Estimated by a model fitted to DFT

Q: What does ML-predicted HSE06 hybrid DFT give for Ag on Zn's site next to Hf on Zn's site in wurtzite ZnO [P63mc] (remark: shallow levels aren't counted)?
A: The transition level above valence band (+2/+1) is 0.33 eV.

Q: What does surrogate HSE06 hybrid DFT give for a complex of a Na-for-B substitution and a Zn-for-B substitution in cubic BAs [F-43m, No. 216] (remark: shallow levels aren't counted)?
A: The transition level above valence band (-2/-3) is 1.63 eV.

Task: estimate the ML-estimated HSE06 hybrid DFT result for the vacancy-As pair (v_{Hf}–As_{O}) in monoclinic HfO₂ (remark: shallow levels aren't counted).
Answer: transition level above valence band (-3/-5) 3.93 eV

Task: estimate the surrogate HSE06 hybrid DFT result for I on S's site next to Re on Mo's site in 2H-MoS2 [P63/mmc] (remark: shallow levels aren't counted).
Answer: transition level above valence band (+2/+1) 0.44 eV

Task: estimate the estimated HSE06 hybrid DFT result for C on S's site next to Ga on S's site in 2H-WS2 [P63/mmc] (remark: shallow levels aren't counted).
Answer: transition level above valence band (0/-1) 0.74 eV

Q: What does ML-HSE06 hybrid DFT give for P on Hf's site next to interstitial O in HfZrO4 [Pc] (an ordered alloy) (remark: shallow levels aren't counted)?
A: The transition level above valence band (-1/-3) is 4.51 eV.

Task: estimate the ML-HSE06 hybrid DFT result for the Cr-Ni pair (Crᵢ–Ni_{W}) in 2H-WSe₂ (remark: shallow levels aren't counted).
Answer: transition level above valence band (0/-1) 1.45 eV

Q: What does ML-predicted HSE06 hybrid DFT give for the P-Cl pair (P_{O}–Cl_{O}) in monoclinic ZrO₂ [P2₁/c, no. 14] (remark: shallow levels aren't counted)?
A: The transition level above valence band (+2/0) is 2.5 eV.

Q: What does surrogate HSE06 hybrid DFT give for the Cu-La pair (Cuᵢ–La_{Al}) in alpha-Al₂O₃ [R3̄c, no. 167] (remark: shallow levels aren't counted)?
A: The transition level above valence band (+1/-1) is 7.01 eV.

Task: estimate the ML-estimated HSE06 hybrid DFT result for the vacancy-I pair (v_{Si}–I_{N}) in beta-Si₃N₄ (remark: shallow levels aren't counted).
Answer: transition level above valence band (-2/-3) 4.46 eV

Q: What does ML-predicted HSE06 hybrid DFT give for the Si-Li pair (Si_{C}–Li_{C}) in diamond (C) (remark: shallow levels aren't counted)?
A: The transition level above valence band (-1/-2) is 4.89 eV.

Q: What does ML-estimated HSE06 hybrid DFT give for the Te-Al pair (Te_{N}–Al_{Si}) in sinoite (Si₂N₂O) (remark: shallow levels aren't counted)?
A: The transition level above valence band (0/-2) is 5.67 eV.

Q: What does ML-predicted HSE06 hybrid DFT give for the Cr-C pair (Crᵢ–Cᵢ) in GaP (remark: shallow levels aren't counted)?
A: The transition level above valence band (0/-1) is 1.53 eV.

Task: estimate the surrogate HSE06 hybrid DFT result for the N-Lu pair (N_{O}–Lu_{Sn}) in tetragonal SnO (remark: shallow levels aren't counted).
Answer: transition level above valence band (0/-1) 0.3 eV

Task: estimate the ML-HSE06 hybrid DFT result for Ga on O's site next to interstitial Co in cubic Y2O3 [Ia-3] (remark: shallow levels aren't counted).
Answer: transition level above valence band (+5/+4) 1.59 eV

Task: estimate the ML-predicted HSE06 hybrid DFT result for Ga on Al's site next to interstitial Na in wurtzite AlN [P63mc] (remark: shallow levels aren't counted).
Answer: transition level above valence band (+1/-1) 5.26 eV